# Values estimated by a neural network (not simulated directly)

compound & theory & remark & result \\
\hline
BaSiN$_2$(010)/IrP$_3$(110) heterointerface & ML-r²SCAN+rVV10 with HSE06 band edges & - & E$_v$(BaSiN$_2$) - E$_v$(IrP$_3$) -1.31 eV \\
I41/a BaAu2O4(112) on P42/nmc ZrO2(100) & ML-r²SCAN+rVV10 with HSE06 band edges & - & E$_v$(BaAu$_2$O$_4$) - E$_v$(ZrO$_2$) 0.93 eV \\
R-3m KHoS2(0001) on P-3m1 La2O3(0001) & ML-r²SCAN+rVV10 with HSE06 band edges & 4f levels left out & E$_v$(KHoS$_2$) - E$_v$(La$_2$O$_3$) 3.45 eV \\
TiPtSn(110)/BeO(10$\bar{1}$0) heterointerface & ML-r²SCAN+rVV10 with HSE06 band edges & - & E$_v$(TiPtSn) - E$_v$(BeO) 4.30 eV \\
Ar(110)/Ho$_2$O$_2$Se(01$\bar{1}$1) heterointerface & ML-r²SCAN+rVV10 with HSE06 band edges & 4f levels left out & E$_v$(Ar) - E$_v$(Ho$_2$O$_2$Se) -6.13 eV \\
P-3m1 CaMg2As2(0001) on Pmna PdP2O6(010) & ML-r²SCAN+rVV10 with HSE06 band edges & - & E$_v$(CaMg$_2$As$_2$) - E$_v$(PdP$_2$O$_6$) 2.08 eV \\
MgB$_7$(010)/BiAlO$_3$(11$\bar{2}$0) heterointerface & ML-r²SCAN+rVV10 with HSE06 band edges & - & E$_v$(MgB$_7$) - E$_v$(BiAlO$_3$) 2.20 eV \\
In$_2$Ge$_2$O$_7$(010)/PbZrO$_3$(100) heterointerface & ML-r²SCAN+rVV10 with HSE06 band edges & - & E$_v$(In$_2$Ge$_2$O$_7$) - E$_v$(PbZrO$_3$) -2.20 eV \\
B$_2$O$_3$(01$\bar{1}$1)/ThSiO$_4$(100) heterointerface & ML-r²SCAN+rVV10 with HSE06 band edges & - & E$_v$(B$_2$O$_3$) - E$_v$(ThSiO$_4$) -0.45 eV \\
TmNiSb(110)/Cu$_3$AsS$_4$(010) heterointerface & ML-r²SCAN+rVV10 with HSE06 band edges & 4f levels left out & E$_v$(TmNiSb) - E$_v$(Cu$_3$AsS$_4$) 0.35 eV \\
YCuO$_2$(11$\bar{2}$0)/GeS(100) heterointerface & ML-r²SCAN+rVV10 with HSE06 band edges & - & E$_v$(YCuO$_2$) - E$_v$(GeS) -0.99 eV \\
P63/mmc MnTe(11-20) on F-43m GaN(110) & ML-r²SCAN+rVV10 with HSE06 band edges & - & E$_v$(MnTe) - E$_v$(GaN) 2.15 eV \\
Pm-3m SrTiO3(100) on Fd-3m Ge(110) & ML-r²SCAN+rVV10 with HSE06 band edges & - & E$_v$(SrTiO$_3$) - E$_v$(Ge) -2.94 eV \\
NdRhO$_3$(100)/Ba$_2$Bi$_2$O$_5$(100) heterointerface & ML-r²SCAN+rVV10 with HSE06 band edges & 4f levels left out & E$_v$(NdRhO$_3$) - E$_v$(Ba$_2$Bi$_2$O$_5$) 0.31 eV \\
Ca$_3$Ti$_2$O$_7$(100)/BiScO$_3$(010) heterointerface & ML-r²SCAN+rVV10 with HSE06 band edges & - & E$_v$(Ca$_3$Ti$_2$O$_7$) - E$_v$(BiScO$_3$) -0.26 eV \\
BaZrO$_3$(110)/MgSiAs$_2$(101) heterointerface & ML-r²SCAN+rVV10 with HSE06 band edges & - & E$_v$(BaZrO$_3$) - E$_v$(MgSiAs$_2$) -2.92 eV \\
CaZrO$_3$(010)/TeS$_3$(01$\bar{1}$2) [R$\bar{3}$c] heterointerface & ML-r²SCAN+rVV10 with HSE06 band edges & - & E$_v$(CaZrO$_3$) - E$_v$(TeS$_3$) -1.69 eV \\
MgO(100)/Ca$_3$WO$_6$(001) heterointerface & ML-r²SCAN+rVV10 with HSE06 band edges & - & E$_v$(MgO) - E$_v$(Ca$_3$WO$_6$) 0.49 eV \\
Pmc21 InGaN2(010) [wurtzite (10-10)] on Cmc21 Ge2ON2(110) & ML-r²SCAN+rVV10 with HSE06 band edges & - & E$_v$(InGaN$_2$) - E$_v$(Ge$_2$ON$_2$) 1.38 eV \\
CaNb$_2$O$_4$(100)/cubic ZnS(110) heterointerface & ML-r²SCAN+rVV10 with HSE06 band edges & - & E$_v$(CaNb$_2$O$_4$) - E$_v$(ZnS) 2.45 eV \\
C2/m Sc2Si2O7(010) on C2/c Nb2O5(100) & ML-r²SCAN+rVV10 with HSE06 band edges & - & E$_v$(Sc$_2$Si$_2$O$_7$) - E$_v$(Nb$_2$O$_5$) 0.17 eV \\
SrTiO$_3$(100)/CaGeN$_2$(001) heterointerface & ML-r²SCAN+rVV10 with HSE06 band edges & - & E$_v$(SrTiO$_3$) - E$_v$(CaGeN$_2$) -1.27 eV \\
Bi$_2$Te$_3$(0001)/AlN(10$\bar{1}$0) heterointerface & ML-r²SCAN+rVV10 with HSE06 band edges & - & E$_v$(Bi$_2$Te$_3$) - E$_v$(AlN) 1.18 eV \\
Fm-3m LiBr(100) on F-43m YPtSb(110) & ML-r²SCAN+rVV10 with HSE06 band edges & - & E$_v$(LiBr) - E$_v$(YPtSb) -4.08 eV \\